The numbers that follow are not calculations or measurements: all are machine-learned estimates of what the specified method would give. Some random noise has been added.

With the ML-HSE06 functional, the binding energy (neutral pair relative to its separate neutral parts, positive if bound) for the Co interstitial with Re at a site normally held by Si as its nearest neighbour in SiGe (F-43m) works out to about 1.9 eV.
The ML-r2SCAN+rVV10 number for the relaxed interfacial work of separation of the Ba(110)/Ta2Si(112) (CuAl2 structure) interface with a sheet density of 1.1e15 Ti atoms per cm² (remark: this method has passed no lab check, and failed one on pairs that react) is 1.6 J/m2.
The ML-HSE06 result for the defect binding energy (pair and separate parts all uncharged, positive means bound) of the nearest-neighbour pair of the Ta_Si substitutional defect and Ba occupying one Si site in Si (Fd-3m) is 3.4 eV.
Question: For an extra Mn atom between lattice sites paired with H on the Si sublattice at nearest-neighbour distance in SiGe, what is the pair binding energy (neutral charge states, negative if unbound) in ML-HSE06? Answer: 2.24 eV.
System: B substituting for Si at the boundary between Si(111) and a film of Rh (remark: an idealized interface); functional: ML-r2SCAN; segregation energy: about -0.54 eV.
